ML-r2SCAN meta-GGA predicts that Ca₂MgBeRh₄O₁₀ [Pnnm, orthorhombic] has a bulk elastic modulus of 170 GPa.

ML-r2SCAN+rVV10 with HSE06 band edges predicts that the ZrSiS–1L Sb₂Te₃ interface (remark: this method failed a lab check) has an n-type Schottky barrier of 0.22 eV.

ML-HSE06 hybrid DFT predicts that CdTe6O13 [R-3] has an electronic dielectric constant of 4.55.

ML-HSE06 hybrid DFT predicts that Li₂SiO₃ [Cmc2₁, orthorhombic] has an electronic dielectric constant of 2.52.

ML-HSE06 + spin-orbit coupling predicts that the interface of In₀.₀₆₂₅Ga₀.₉₃₇₅As₀.₆₂₅P₀.₃₇₅ with GaAs₀.₆₈₇₅P₀.₃₁₂₅ grown on Al₀.₅Ga₀.₅As(001) (remark: this method failed a lab check) has a barrier height for holes going from In₀.₀₆₂₅Ga₀.₉₃₇₅As₀.₆₂₅P₀.₃₇₅ to GaAs₀.₆₈₇₅P₀.₃₁₂₅ of -0.03 eV.

ML-r2SCAN meta-GGA gives CuInGeS₄ [I4̄, tetragonal] (300 K) a phonon thermal conductivity of the isotopically pure crystal of 7.5 W m-1 K-1.

ML-optB86b-vdW gives ZnInBiSbPb₂ [P3m1, trigonal] an estimated energy band gap of 0.00 eV.

ML-r2SCAN+rVV10 with HSE06 band edges gives monolayer BiOBr on Al(111) (remark: this method failed a lab check) an n-type Schottky barrier of -0.36 eV.

ML-r2SCAN meta-GGA predicts that Zr₄Pd₃Zn [P4/mmm, tetragonal] has an estimated energy band gap of 0.00 eV.

ML-HSE06 hybrid DFT gives AuRaS [P-1] an electronic dielectric constant of 7.09.

an ML model of a dielectric-dependent hybrid + spin-orbit coupling predicts that the interface of K₀.₅Na₀.₅TaO₃ with PbTi₀.₇₅Ge₀.₂₅O₃ grown on SrTiO₃(001) (remark: this method failed a lab check) has a barrier height for holes going from K₀.₅Na₀.₅TaO₃ to PbTi₀.₇₅Ge₀.₂₅O₃ of -1.36 eV.

ML-r2SCAN on a learned potential's paths gives Mn migration by the vacancy mechanism in Mn3Cu [Pm-3m] (path: the easiest) a migration energy ΔEm of 0.70 eV.

ML-r2SCAN meta-GGA gives BaRe₂C₂ [I4/mmm, tetragonal] a bulk elastic modulus of 127 GPa.

ML-HSE06 hybrid DFT predicts that Np3Pa2Ti5Co5O30 [P42nm] has an estimated energy band gap of 2.41 eV.

ML-HSE06 hybrid DFT predicts that Ca3Ga3NbSi2O14 [P321] has a total (electronic + ionic) dielectric constant of 24.2.

ML-r2SCAN meta-GGA gives YC₂/InGaP₂(110) an interfacial energy per unit area (γ_int) of -0.31 J m-2.